Surrogate-model predictions

{"compound": "Fm-3m CaTe(100)/P-421m AgYTe2(001) interface", "method": "ML-predicted r2SCAN+rVV10", "W_sep [J m-2]": 0.34}
{"compound": "P4/mbm Hf3Si2(110) on P6/mmm BaAg5(11-21)", "method": "ML-predicted r2SCAN+rVV10", "W_sep [J m-2]": 2.49}
{"compound": "Pd(111) on a BaO-ended cubic perovskite-structured BaZrO3(001) substrate", "method": "ML-predicted r2SCAN+rVV10", "remark": "this method failed a lab check: a work of adhesion's change between two substrates", "W_sep [J m-2]": 1.03}
{"compound": "Ba(110) on Al2O3(11−20) (corundum structure)", "method": "ML-predicted r2SCAN+rVV10", "remark": "this method failed a lab check: a work of adhesion's change between two substrates", "W_sep [J m-2]": 1.31}